ML estimates for known or invented materials (not simulated directly)

the triclinic CaLaThB3N6 (-121) surface (space group P-1, no. 2) was studied in ML-r2SCAN+rVV10, where its E_surf equals 1.45 J/m².